Estimated by a model fitted to DFT

We ran ML-r2SCAN+rVV10 on Fe(110) deposited on WSi2(101) (remark: this method has passed no lab check, and failed one on pairs that react) and found that its reversible work per unit area to separate the interface into two free surfaces is 4.29 J m⁻².
We ran ML-r2SCAN+rVV10 on hexagonal ZrB2(10-11) deposited on cubic CdF2(110) (remark: this method failed a lab check: work of separation) and found that its work per unit area to separate the interface into two free surfaces is 1.91 J m⁻².
We ran ML-r2SCAN+rVV10 on Pnma Ni2Si(101) on Fm-3m Cu(100) and found that its work per unit area to separate the interface into two free surfaces is 3.56 J m⁻².
When rhombohedral HgIn(10-14) deposited on hexagonal AlB2(10-12) is calculated with ML-r2SCAN+rVV10, the work per unit area to separate the interface into two free surfaces is 1.38 J m⁻².
We ran ML-r2SCAN+rVV10 on Ir(001) deposited on corundum-type Ga2O3(0001) (remark: this method failed a lab check: a work of adhesion's change between two substrates) and found that its reversible work per unit area to separate the interface into two free surfaces is 1.39 J m⁻².
When P-6m2 MoP(10-11) on I-42d SiO2(100) is calculated with ML-r2SCAN+rVV10 (remark: this method failed a lab check: work of separation), the work per unit area to separate the interface into two free surfaces is 2.08 J m⁻².
When cubic TmAu(110) deposited on cubic Th3P4(110) is calculated with ML-r2SCAN+rVV10 (remark: this method failed a lab check: work of separation), the work per unit area to separate the interface into two free surfaces is 1.9 J m⁻².
We ran ML-r2SCAN+rVV10 on Pnma Ni3B(010) on Pnma BaI2(001) (remark: this method failed a lab check: work of separation) and found that its work per unit area to separate the interface into two free surfaces is 1.27 J m⁻².
We ran ML-r2SCAN+rVV10 on tetragonal NbTe4(100) deposited on tetragonal Ba2Nb5O9(001) and found that its work per unit area to separate the interface into two free surfaces is 1.12 J m⁻².
When cubic ZrN(100) deposited on orthorhombic NiB(111) is calculated with ML-r2SCAN+rVV10, the work per unit area to separate the interface into two free surfaces is 2.55 J m⁻².
We ran ML-r2SCAN+rVV10 on Fm-3m VN(100) on P63/mmc Os(10-10) and found that its work per unit area to separate the interface into two free surfaces is 3.23 J m⁻².
When hexagonal Ti(0001) deposited on hexagonal Y5Si3(10-10) is calculated with ML-r2SCAN+rVV10, the work per unit area to separate the interface into two free surfaces is 3.22 J m⁻².